# Output of a DFT surrogate (not first-principles results)

At the ML-r2SCAN+rVV10 level, the (101) surface of C32H26N2O4 [P-1] shows an ionization potential of 5.43 eV.

At the ML-r2SCAN level, the CaYSbSe4(100) surface [P2/m] shows an ionization potential of 5.15 eV.